# Surrogate-model predictions for materials that may not exist

[ML-r²SCAN] Cs₂Tl₃Bi (C2/c): permittivity at 633 nm (ε1) = 1
[ML-r²SCAN] Pt₈InFe₂ (I4mm): permittivity at 633 nm (ε1) = -9
[ML-r²SCAN] V₄TaRe (F4̄3m): permittivity at 633 nm (ε1) = 7
[ML-r²SCAN] SrSb₃S₄ (Cmmm): permittivity at 633 nm (ε1) = 3
[ML-r²SCAN] InNp₄O₄S₅ (I4/mmm): permittivity at 633 nm (ε1) = 7
[ML-r²SCAN] Er₂Zn₁₇ (P2₁/m): permittivity at 633 nm (ε1) = 0
[ML-r²SCAN] Zr3MnRh4 (P4/mmm): permittivity at 633 nm (ε1) = 2
[ML-r²SCAN] Ca₂Rh₂InAl (P3̄m1): permittivity at 633 nm (ε1) = -6
[ML-r²SCAN] Pd9Ge2Sb (P4/mmm): permittivity at 633 nm (ε1) = -6
[ML-r²SCAN] ScPd₃As₂ (P4/mmm): permittivity at 633 nm (ε1) = -2
[ML-r²SCAN] PuGa₃ (Pm3̄m): permittivity at 633 nm (ε1) = -6
[ML-r²SCAN] Ba₂RhMn₃Sn₄ (P4̄m2): permittivity at 633 nm (ε1) = 0
[ML-r²SCAN] Cu₆PtBi₂ (C2/m): permittivity at 633 nm (ε1) = -7
[ML-r²SCAN] Ti2MoAl (Fm-3m): permittivity at 633 nm (ε1) = 6
[ML-r²SCAN] Ti5Au6Al (I41/amd): permittivity at 633 nm (ε1) = -1
[ML-r²SCAN] Sr2Ca3LaCd6 (Pmm2): permittivity at 633 nm (ε1) = -6